Surrogate-model predictions

formula; space group; case; theory; result
monoclinic HfO2; -; interstitial Cr directly beside a single Sn atom replacing Hf; surrogate HSE06; pair binding energy for a Fermi level at the host's own trapped hole's level 0.22 eV
bulk 2H-MoS2; -; complex of Re in place of one Mo atom and a Sn_Mo substitution; estimated HSE06; binding energy (positive if they attract) (Fermi level at mid-gap) 0.85 eV
Si; Fd-3m; C migration by the interstitial mechanism, diamond-cubic, charge +2; ML-r2SCAN; diffusion barrier 0.83 eV
α-quartz SiO2; -; Na-on-Si substitution as a nearest neighbour of B at a site normally held by Si; surrogate HSE06; E_B (neutral) 2.49 eV
zinc-blende CdTe; -; vacancy-mediated F_Te (V_Te partner) carrying total charge +3; ML-predicted r2SCAN; migration enthalpy 1.1 eV
InGaZnO4; P2/m; complex of a gallium vacancy and a vacancy on the zinc site, an ordered alloy; ML-HSE06; binding energy (positive if they attract) (v_Ga(0) + v_Zn(-2) → v_Ga–v_Zn(-2)) 0.61 eV
Al2O3; R-3c; Ru_int^0, corundum; estimated r2SCAN; hopping barrier for long-range diffusion 2.14 eV
β-Si3N4; -; Sn on Si's site next to interstitial C; surrogate HSE06; binding energy (positive if they attract) (Sn_Si(0) + C_i(-1) → Sn_Si–C_i(-1)) 0.63 eV